ML estimates for materials that may not exist (not first-principles results).

[ML-r2SCAN] amorphous Si60Y40 oxynitride with 32% N (remark: a learned potential made the glass): formation energy = -2.64 eV/atom
[ML-r2SCAN] (SiO2)0.675(La2O3)0.212(Y2O3)0.113 glass (remark: a learned potential made the glass): formation energy = -3.37 eV/atom
[ML-r2SCAN] amorphous Al68Sr32 oxide (remark: a learned potential made the glass): formation energy = -3.18 eV/atom
[ML-r2SCAN] (Al2O3)0.359(La2O3)0.35(SiO2)0.291 glass (remark: a learned potential made the glass): formation energy = -3.37 eV/atom
[ML-r2SCAN] amorphous Si59.5Al40.5 oxynitride with 10% N (remark: a learned potential made the glass): formation energy = -2.76 eV/atom
[ML-r2SCAN+D3] Ge7Si4Sb26Se63 glass (at.%) (remark: a learned potential made the glass): formation energy = -0.21 eV/atom
[ML-r2SCAN] amorphous Si53Al32Y15 oxide (remark: a learned potential made the glass): formation energy = -3.11 eV/atom
[ML-r2SCAN+D3] Ga7Ge7Sb8Se78 glass (at.%) (remark: a learned potential made the glass): formation energy = -0.13 eV/atom
[ML-r2SCAN] amorphous Si57La38Mg5 oxide (remark: a learned potential made the glass): formation energy = -3.26 eV/atom
[ML-r2SCAN+D3] Ga6Ge39As8Se47 glass (at.%) (remark: a learned potential made the glass): formation energy = -0.15 eV/atom
[ML-r2SCAN] SiO2–La2O3–Al2O3 glass (88.3 mol% SiO2, 6.1 mol% La2O3, 5.6 mol% Al2O3) (remark: a learned potential made the glass): formation energy = -3.03 eV/atom
[ML-r2SCAN] (SiO2)0.503(MgO)0.472(Sc2O3)0.026 glass (remark: a learned potential made the glass): formation energy = -2.97 eV/atom